# Learned estimates of DFT results for materials that may not exist

With ML-r2SCAN, we obtain for an amorphous SiO2/HfO2 stack with an oxide layer whose cations are 50% cesium and 50% vanadium at a combined areal density of 10.9×10¹⁴ cm⁻² (remark: a learned potential made the glass; this method failed a lab check; the HfO2 is largely crystalline) a ΔVt of -1.27 V.